A fitted model's guesses for materials that may not exist (not calculations).

ML-r2SCAN+rVV10 predicts that Dy2NiGe4Pt3 [I4/mmm] has an elastic constant C12 of 99 GPa.
ML-r2SCAN gives Ga3SbPt3 [P-1] a reflectance at 450 nm of 52.5 %.